| Crystal | Space group | System | Functional | Remark | Result |
|---|---|---|---|---|---|
| cubic W | Im3̄m | dilute Si dopant | ML-DFT-r2SCAN | - | solution energy relative to the elemental solute 0.53 eV |
| tetragonal Ag₂BeGeSe₄ | I4̄ | Cl on the Ge site | ML-r2SCAN with HSE06 band edges | further charges may be stable | charge-state transition level (+1/0) referenced to the VBM 0.65 eV |
| rhombohedral BaTiO₃ (112̄0) on top of trigonal BaMg₂P₂ (0001) | - | - | ML-r2SCAN+rVV10 with HSE06 band edges | - | valence band lineup (film measured from the substrate) -3.16 eV |
| triclinic Mg₄ZrN₄ | P1̄ | - | ML-DFT-r2SCAN | - | hole effective mass 2.58 m_e |
| amorphous Al78Si22 oxynitride with 23% N | - | - | ML-r2SCAN with HSE06's shift | a learned potential made the glass; this method failed a lab check | estimated E_Tauc 5.14 eV |
| crystalline ReWC₂ deposited on a-ZrO₂ | - | - | ML-DFT-r2SCAN | a learned potential made the glass; this method failed a lab check | effective metal work function 4.25 eV |
| orthorhombic Na₄Gd₂WO₈ | Pmna | - | ML-DFT-r2SCAN | - | hole effective mass 6.1 m_e |
| orthorhombic TiAlSiO₅ | Pnnm | neutral O vacancy, O-rich chemical potentials | ML-r2SCAN+U | - | energy of formation 6.25 eV |
| orthorhombic InAlO₃ | Pnma | (100) slab | ML-DFT-r2SCAN | - | E_vac − E_VBM 6.70 eV |
| AlAs/Al₀.₄₃₇₅Ga₀.₅₆₂₅As₀.₃₁₂₅P₀.₆₈₇₅ interface, (001) orientation, at the in-plane lattice constant of Al₀.₅In₀.₅P | - | - | ML-HSE06 with spin–orbit coupling | this method failed a lab check | conduction band lineup (second layer measured from the first layer) -0.06 eV |
| SiSbTeS glass (atomic ratio Si:Sb:Te:S = 7:63:22:8) | - | - | ML-r2SCAN with HSE06's shift | a learned potential made the glass; this method failed a lab check | estimated E_Tauc 0.35 eV |
| NiO | Pmn21 | (130) surface, from the bulk band edges | ML-r2SCAN+rVV10 | - | E_vac − E_VBM 4.97 eV |